Machine-learning estimates, not calculations

SiC, Mg_Si-V_Si pair in the -2 charge state, 3C; estimated r2SCAN; hopping barrier for long-range diffusion 4.19 eV
In2O3 (Ia-3), Sb interstitial with charge +1, bixbyite; estimated HSE06; migration barrier 1.15 eV
rock-salt MgO, Ti_Mg-V_Mg pair [-2]; ML-predicted r2SCAN; migration energy 2.52 eV
HfO2 (Pca21), nearest-neighbor pair of Ti in place of one Hf atom and a Ta_Hf substitution; ML-HSE06 (remark: shallow levels aren't counted); -5/-6 ionization level above the VBM 5.84 eV
beta-Ga2O3 (C2/m), Na interstitial and a single Br atom replacing O side by side; surrogate HSE06; binding energy (positive if they attract) (Br_O(+1) + Na_i(+1) → Br_O–Na_i(+2)) -0.3 eV
Si2N2O (Cmc21), +2 state of interstitial Pd atoms, orthorhombic; ML-estimated HSE06; migration barrier 0.54 eV
monoclinic ZrO2 (P21/c), Ba at a site normally held by Zr immediately neighbouring P occupying one O site; ML-predicted HSE06 (remark: shallow levels aren't counted); transition level above valence band (-1/-3) 3.31 eV
Si-I, complex formed by interstitial vanadium and zinc at a substitutional site; ML-predicted DFT-HSE06 (remark: shallow levels aren't counted); charge-state transition level (0/+1) referenced to the VBM 0.44 eV
wurtzite AlN, interstitial Li next to the Mg_Al substitutional defect; ML-predicted HSE06; complex binding energy with E_F at mid-gap 0.81 eV
zinc-blende InP, complex of an I_P substitution and an In vacancy; estimated HSE06; binding energy (positive if they attract) (Fermi level at the conduction band's bottom) 2.54 eV
zinc-blende SiGe, Sb occupying one Si site next to a single F interstitial, an ordered alloy; ML-estimated HSE06; binding energy of the complex formed via Sb_Si(+1) + F_i(+1) → Sb_Si–F_i(+2) -0.32 eV
α-quartz SiO2, Ga replacing a Si atom next to Sr replacing a Si atom; surrogate HSE06; equilibrium binding energy at the conduction band's bottom -1.79 eV